# Predictions of a model fitted to DFT (not simulated directly)

the PtTe2 monolayer/Sc(0001) interface was studied in ML-r2SCAN+rVV10, where its unrelaxed separation energy per unit area equals 2.25 J m⁻².
Within ML-r2SCAN, monoclinic SnGa12BaSb2S20 [Cm] is found to have an ε∞ (r2SCAN) of 6.12.
Within ML-r2SCAN, orthorhombic Sn2In2CuAgS8 [Imm2] is found to have an ε(0) of 13.8.
The (201) face of monoclinic Zr2Mg2As3N [C2] was studied in ML-r2SCAN, where its surface energy σ equals 0.85 J m⁻².
the AlGaN (Al fraction 0.6875)/In0.25Al0.5625Ga0.1875N heterojunction grown on AlN(10−10) was studied in ML-HSE06+SOC (remark: this method failed a lab check), where its electron barrier from Al0.6875Ga0.3125N into In0.25Al0.5625Ga0.1875N equals -0.96 eV.
Within ML-r2SCAN, the (103) surface of Th2BC2 [I4/mmm] is found to have a WF of 2.73 eV.
Within ML-r2SCAN+rVV10, Al(111)/Al-ended V2AlC(0001) (remark: this method failed a lab check) is found to have a separation work of 2.24 J m⁻².
Within ML-r2SCAN, C/Zr site exchange in monoclinic ZrHf5C5 [Cm] (charge: 0) is found to have a site-exchange energy for two neighboring atoms of 12.87 eV.